Machine-learning estimates for possibly hypothetical materials:

When BaCa2V2O8 (R-3) is calculated with ML-DFT-r2SCAN, the average sound velocity is 3.49 km s⁻¹. We ran ML-r2SCAN + SOC on tetragonal Bi₄MgCl₈ (#81) and found that its conduction-band spin splitting is 81.4 meV. We ran ML-r2SCAN+rVV10 on GaSiAsSe (P3m1) and found that its effective mass of holes in the c direction is 0.097 mₑ. We ran ML-r2SCAN+rVV10 with HSE06 band edges on P-43m Cu3VS4(110) on Pnnm RuP2(101) and found that its conduction band offset of Cu₃VS₄ with respect to RuP₂ is 0.47 eV. We ran ML-DFT-r2SCAN on orthorhombic Ru₂NbSi (#59) and found that its spectral extent of optical hyperbolicity is 0.091 eV. We ran ML-DFT-r2SCAN on tetragonal Sr₂MgPt₄Zr₃ (#115) and found that its maximum plasma frequency is 3.19 eV. We ran ML-DFT-r2SCAN on tetragonal Zr₂TcSi₂ (#127) and found that its Young modulus is 261 GPa. When Bi6NiPt5 (Immm) is calculated with ML-DFT-r2SCAN, the maximum plasma frequency is 6.09 eV.